According to ML-r2SCAN, As2BaO8Si (C2/m, no. 12) has a hole mass of 2.14 m_e.
According to ML-r2SCAN, Bi2O6W (P21/c, no. 14) has a bulk modulus of 50.4 GPa.